Crystal & Space group & Theory & Result \\
\hline
tantalum germanide Ta5Ge3 & P6_3/mcm, #193 & ML-r2SCAN & ħω_p 2.94 eV \\
Sc15Ag5SeS3O16 & Pm & ML-r2SCAN & ħω_p 2.06 eV \\
Y2In2Al & P4/mbm & ML-r2SCAN & ħω_p 3.52 eV \\
Ta3SiTe2 & P-3m1, #164 & an ML model of the bands' velocities (r²SCAN, with PBEsol's spin-orbit correction) & r2SCAN plasma frequency 3.18 eV \\
chromium tantalum boride CrTa2B4 & Immm, #71 & ML-r²SCAN, from the Fermi surface & average plasma frequency ω_p 3.66 eV \\
CrPd5Au6 & P6/mmm & ML-r2SCAN & ħω_p 4.63 eV \\
lanthanum zirconium germanide LaZrGe2 & Pmc2_1, #26 & ML-r2SCAN & ħω_p 2.85 eV \\
Rh9PtSn6Cu12Sr9 & P2/c, #13 & ML-r2SCAN & ħω_p 2.50 eV \\
La3GaBr3 & Pm-3m & ML-r²SCAN+rVV10 & ħω_p 2.58 eV \\
Pd6Ag5Cu5Mg6Y & Amm2, #38 & ML-r2SCAN & ħω_p 5.10 eV \\
Hf-Ta-Rh compound HfTaRh4 & Imma, #74 & ML-r2SCAN & ħω_p 3.99 eV \\
MoB2 (molybdenum diboride) & P6_3/mmc, #194 & an ML model of the bands' velocities (r²SCAN, with PBEsol's spin-orbit correction) & r2SCAN plasma frequency 4.74 eV \\
Hf-Mn-Ni-Al compound HfMnNiAl5 & I4mm, #107 & ML-r2SCAN & ħω_p 3.33 eV \\
barium gold antimonide Ba2AuSb2 & C2/m, #12 & ML-r²SCAN+rVV10 & ħω_p 0.62 eV \\
Zr-Pd-Al compound ZrPd5Al & P4/mmm, #123 & ML-r2SCAN & ħω_p 4.05 eV \\
TaGa6K & P4/mmm & ML-r2SCAN & ħω_p 3.93 eV \\
Pt5GaBi & P4/mmm & ML-r2SCAN & ħω_p 2.81 eV \\
W5ReCoAl5Hf & I-4m2, #119 & ML-r2SCAN & ħω_p 2.78 eV \\
MgCo10Zn4Si5 & P-1 & ML-r2SCAN & ħω_p 2.92 eV \\
Cu-Al compound CuAl8 & I4/mmm, #139 & ML-r2SCAN & ħω_p 9.48 eV \\
SrHf3N4 & R-3m & ML-r²SCAN, from the Fermi surface & average plasma frequency ω_p 5.01 eV \\
Ca2La4Sc3Ru3Pt2 & P2/m & ML-r2SCAN & ħω_p 2.27 eV \\
La-Ag-Au-Cd compound La2AgAuCd & Cmmm, #65 & ML-r2SCAN & ħω_p 3.56 eV \\
FeB2 (iron diboride) & P6_322, #182 & ML-r2SCAN & ħω_p 1.59 eV \\
La-Zn-Cr-In compound La12Zn2Cr9In & P4mm, #99 & ML-r2SCAN & ħω_p 2.11 eV \\
zirconium cobalt nickel phosphide Zr2CoNi13P8 & Pm, #6 & ML-r2SCAN & ħω_p 1.81 eV \\
hafnium zirconium silver nitride Hf4Zr8AgN10 & P3, #143 & ML-r2SCAN & ħω_p 2.92 eV \\
hafnium zirconium selenide HfZr6Se8 & P1, #1 & ML-r2SCAN & ħω_p 1.90 eV \\
spinel nickel cobalt sulphide & - & ML-r2SCAN & ħω_p 2.49 eV \\
Sc-Pt-Al compound ScPtAl & Pnma, #62 & ML-r2SCAN & ħω_p 3.70 eV \\
ZrBa4Sb3O12 & Im-3m, #229 & ML-r2SCAN & ħω_p 2.65 eV \\
Co2NiPt9 & I4mm & ML-r2SCAN & ħω_p 5.29 eV \\